Estimated by a model fitted to DFT

compound	functional	remark	W_sep [J/m2]
Pm-3n Nb3Sn(111) on Pnma BiCuS2(001)	ML-estimated r2SCAN+rVV10	this method failed a lab check: work of separation	3.1
trigonal Sc2C(0001) on a tetragonal Ba3In2O6(001) substrate	ML-estimated r2SCAN+rVV10	this method failed a lab check: work of separation	3.12